# Estimates from a network trained on simulations for real and hypothetical materials (not simulated directly)

Compound; Method; Remark; Unrelaxed work of adhesion [J/m^2]
crystalline TcW on an a-ZrO2 substrate; ML-DFT (r2SCAN); a learned potential made the glass; 2.9
crystalline Ru3Ti on an a-ZrO2 substrate, with 2 O/nm² at the interface; ML-DFT (r2SCAN); a learned potential made the glass; 3.4
MgMo on an a-ZrO2 substrate; ML-DFT (r2SCAN); a learned potential made the glass; 2.0
AlPb on amorphous HfSiO4; ML-DFT (r2SCAN); a learned potential made the glass; 0.5
Co3Bi on an a-Al2O3 substrate, with 7 O/nm² at the interface; ML-DFT (r2SCAN); a learned potential made the glass; 1.5
Ba3Lu on an a-SiO2 substrate; ML-DFT (r2SCAN); a learned potential made the glass; 3.2
Pt3Tc on an a-ZrO2 substrate, with 4.5 O/nm² at the interface; ML-DFT (r2SCAN); a learned potential made the glass; 2.7
Ga3Ag on an a-ZrO2 substrate; ML-DFT (r2SCAN); a learned potential made the glass; 0.7
crystalline MoTaC2 on an a-Al2O3 substrate; ML-DFT (r2SCAN); a learned potential made the glass; 1.2
Ni3Mn on an a-HfO2 substrate; ML-DFT (r2SCAN); a learned potential made the glass; 1.9
crystalline Ti3SnN4 on an a-ZrO2 substrate; ML-DFT (r2SCAN); a learned potential made the glass; 1.8
Mg3Re on an a-HfO2 substrate; ML-DFT (r2SCAN); a learned potential made the glass; 2.0